amorphous B–Al–Ge–O (17 at.% B, 14.3 at.% Al, 7.3 at.% Ge and 61.5 at.% O)
functional: ML-DFT-r2SCAN
remark: a learned potential made the glass
static dielectric constant: 5.78

monoclinic MgTi15Al2GaO36 [No. 6]
functional: ML-DFT-HSE06
predicted band gap: 0.54 eV

amorphous ZnAsSeS (atomic ratio Zn:As:Se:S = 20:8:68:4)
functional: ML-r2SCAN with HSE06's shift
remark: a learned potential made the glass; this method failed a lab check
predicted Tauc gap: 1.47 eV

orthorhombic Sr-Pd-Al compound Sr2Pd4Al5 (101) [No. 62]
functional: ML-RPBE
adsorption energy of CO by RPBE: -0.98 eV

silicon(100) with a scandium monotelluride (10-10) overlayer
functional: ML-r2SCAN+rVV10
remark: this method failed a lab check
work of separation: 1.20 J/m²

yttrium monosilicide/beryllium telluride (001) Schottky junction
functional: ML-DFT-r2SCAN
interface energy: -0.27 J/m²

orthorhombic Y-Zn-Ni-Ir compound Y10Zn15Ni18Ir [No. 33]
functional: ML-DFT-r2SCAN
predicted band gap: 0.00 eV

strontium germanate–BaxPb1−xTiO3 (x = 0.5) heterointerface, strained to Ba0.5Sr0.5Zr0.25Ge0.75O3 (001)
functional: an ML model of a dielectric-dependent hybrid with spin–orbit coupling
remark: this method failed a lab check
electron barrier from the first layer into the second: 1.10 eV

tetragonal barium cobalt nickel arsenide (Ba2Co3NiAs4) [No. 115]
functional: ML-DFT-r2SCAN
plasma frequency: 2.82 eV

orthorhombic Ca2Tb3CuGe3Se11 [No. 61]
functional: ML-r2SCAN, quasi-harmonic to first order
mean linear thermal expansion at 300 K by r2SCAN: 13.7 10⁻⁶/K

ErAsO4 [P-1]
functional: ML-DFT-r2SCAN
shear modulus: 59 GPa

cubic aluminum titanium oxide (Al2Ti2O7) [No. 227], aluminum hopping between interstitial positions, ion charge: 3, path: the easiest
functional: ML-r2SCAN+U on a learned potential's paths
migration barrier: 1.35 eV

(Cs,Sr)Ox-inserted amorphous SiO2/HfO2 (inserted cations: 75% Cs, 25% Sr)
functional: ML-DFT-r2SCAN
remark: a learned potential made the glass; this method failed a lab check; the HfO2 is largely crystalline
threshold shift: -2.056 V

amorphous Ta85Bi15 oxide
functional: ML-r2SCAN with HSE06's shift
remark: a learned potential made the glass; this method failed a lab check
predicted Tauc gap: 4.46 eV

InxAl1−xP (x = 0.25)–Zn0.4375Cd0.5625S0.4375Se0.5625 heterointerface, strained to GaAs (001)
functional: ML-HSE06 with spin–orbit coupling
remark: this method failed a lab check
electron barrier from the first layer into the second: -0.40 eV

iridium oxide (110)/single-layer zirconium diselenide contact
functional: ML-r2SCAN+rVV10 with HSE06 band edges
remark: this method failed a lab check
electron barrier: 0.71 eV

hafnium oxide–Sc3Au interface
functional: ML-DFT-r2SCAN
remark: a learned potential made the glass; this method failed a lab check
effective work function: 3.34 eV

KPrS2(10-14) contacted by Cu3Sn(100)
functional: ML-r2SCAN+rVV10 with HSE06 band edges
remark: this method failed a lab check; 4f levels left out
electron barrier: 0.95 eV

tetragonal ordered Mg0.5Zn0.5Te [No. 115]
functional: ML-DFT-HSE06
electronic permittivity: 6.08

trigonal LuSbBr3 [No. 147], hydrogen interstitial
functional: an ML model of the study of a defect (r2SCAN+rVV10, against HSE06's band edges)
remark: further charges may be stable
defect's formation energy in mid-gap, under the growth that favours it: 1.01 eV

RhPt2Al2 [I4/mmm]
functional: ML-DFT-PBEsol
predicted band gap: 0.00 eV

rhombohedral ordered CsTa0.5Nb0.5Cu3Te5 [No. 160]
functional: ML-DFT-r2SCAN
remark: without LO-TO splitting
highest zone-center phonon frequency: 256 cm-1

strontium oxide (110)–cadmium(0001) interface
functional: ML-r2SCAN+rVV10
remark: this method failed a lab check
work of separation: 1.15 J/m²

hexagonal zinc sulfide (0001)B [4H polytype]/tin dioxide (100) heterointerface
functional: ML-r2SCAN+rVV10 with HSE06 band edges
valence offset (film less substrate): 1.96 eV

RbVW2Se9 [I-42d]
functional: ML-DFT-HSE06
predicted band gap: 1.51 eV

amorphous Ta–W–O (18.9 at.% Ta, 8.5 at.% W and 72.6 at.% O)
functional: ML-r2SCAN+rVV10
remark: a learned potential made the glass
Young's modulus: 66 GPa

defect chalcopyrite ZnIn2Se4, selenium antisite on the zinc site
functional: ML-DD-RSH-CAM
remark: further charges may be stable
transition level above valence band (0/-1): 1.85 eV

AlxGa1−xAs (x = 0.125)–ZnxMg1−xSe (x = 0.875) heterointerface, strained to AlAs (001)
functional: ML-HSE06 with spin–orbit coupling
remark: this method failed a lab check
electron barrier from the first layer into the second: 0.03 eV

Sc3AgZn8 [P212121]
functional: ML-DFT-r2SCAN
predicted band gap: 0.00 eV

amorphous P–Ca–Al–O (16 at.% P, 13.4 at.% Ca, 6.9 at.% Al and 63.7 at.% O)
functional: ML-DFT-r2SCAN
remark: a learned potential made the glass
static dielectric constant: 7.7

orthorhombic copper manganese indium oxide (CuMnInO4) [No. 74]
functional: ML-r2SCAN+rVV10
formation energy: -1.62 eV/atom

alumina–GaLa interface
functional: ML-DFT-r2SCAN
remark: a learned potential made the glass; this method failed a lab check
effective work function: 3.34 eV